Estimated by a model fitted to DFT

crystal & theory & remark & work of separation W_sep [J/m2] \\
\hline
trigonal SrMg2As2(10-11)/tetragonal TlInSe2(100) interface & ML-estimated r2SCAN+rVV10 & - & 0.35 \\
bcc Cr(111)/β-BaB2O4(11-20) interface & ML-estimated r2SCAN+rVV10 & this method failed a lab check: work of separation & 1.06 \\
hexagonal Ti2InN(10-10)/cubic Sc3InN(110) interface & ML-estimated r2SCAN+rVV10 & - & 1.52 \\
Pm-3m Ti3InN(111) on P63/mmc Zr2InN(0001) & ML-estimated r2SCAN+rVV10 & - & 4.25 \\